At the ML-r²SCAN level, a film of RhCr on ZrO2 (remark: a learned potential made the glass; this method failed a lab check) shows a Φm,eff of 4.33 eV. At the ML-r²SCAN level, a film of Re3Ti on Al2O3, with 2 O/nm² at the interface (remark: a learned potential made the glass; this method failed a lab check) shows a Φm,eff of 4.21 eV. At the ML-r²SCAN level, a film of crystalline Ru3Pd on Al2O3 (remark: a learned potential made the glass; this method failed a lab check) shows a Φm,eff of 4.96 eV. According to ML-r²SCAN, a film of Nb3Mo on SiO2 (remark: a learned potential made the glass; this method failed a lab check) has a Φm,eff of 3.95 eV. At the ML-r²SCAN level, a film of crystalline Hf3Au on Al2O3 (remark: a learned potential made the glass; this method failed a lab check) shows a Φm,eff of 3.72 eV. At the ML-r²SCAN level, crystalline Zr3Nb on amorphous HfSiO4 with 4.5 O/nm² between them (remark: a learned potential made the glass; this method failed a lab check) shows a Φm,eff of 3.96 eV. At the ML-r²SCAN level, largely disordered MgPt on amorphous Al2O3 with 2 O/nm² between them (remark: a learned potential made the glass; this method failed a lab check) shows a Φm,eff of 4.20 eV. At the ML-r²SCAN level, a film of crystalline Ru3Pt on ZrO2 (remark: a learned potential made the glass; this method failed a lab check) shows a Φm,eff of 4.75 eV.